Properties predicted by machine learning for real and hypothetical materials (not simulated directly)

orthorhombic Y4O4Se3 (space group #38); ML-DFT (r2SCAN); total infrared intensity: 8011 km/mol
hexagonal C9H21O4Ta (space group #173); ML-DFT (r2SCAN); r2SCAN gap without the coupling: 4.4 eV
Cu3Pd4B3 (space group Ama2); ML-DFT (r2SCAN); magnetic moment: 0.00 μB/atom
orthorhombic NaKReH9 (space group #62); ML-r²SCAN shifted to the HSE06 gap; efficiency of an ideal solar cell 0.5 μm thick by direct absorption: 0 %
cubic ScRhTe (space group #216); ML-DFT (r2SCAN); largest longitudinal g: 12 mV m/N
orthorhombic Pd14IrGa (space group #38); ML-DFT (r2SCAN); resistivity times mean free path: 11 ×10⁻¹⁶ Ω m²
hexagonal LaNiPd4 (space group #191); ML-DFT (r2SCAN); cohesive energy with spin-orbit coupling: 4.7 eV/atom
hexagonal Zr6IrTe2 (space group #189); ML-DFT (r2SCAN); magnetisation: 0.04 T
GaCu2Ge4As (space group Fm-3m); ML-DFT (r2SCAN); cohesive energy: 3.5 eV/atom
orthorhombic Ca2Mg(CO3)3 (space group #20), (011) facet; ML-DFT (r2SCAN); filled surface states above valence top: 0.48 eV
triclinic RuSi4P4 (space group #1); ML-DFT (r2SCAN); hole density of states mass: 2.8 m_e
tetragonal Zn5Ga10Pd4Pt6 (space group #127); ML-DFT (r2SCAN); reflectance (633 nm): 63 %
triclinic CH8N10 (space group #2), Te incorporated on the C sublattice; ML-r²SCAN, against HSE06's band edges; defect's deepest level, from the nearer band edge: 2.1 eV
Fe5CuAu4 (space group P4/mmm); ML-DFT (r2SCAN); width of hyperbolic range: 0.00 eV
Nb3CoC4 (space group Immm); ML-DFT (r2SCAN); states at the Fermi level: 0.30 per eV per atom
Ba8NiGe5 (space group I-4); ML-DFT (r2SCAN); resistivity times mean free path along best axis: 58 ×10⁻¹⁶ Ω m²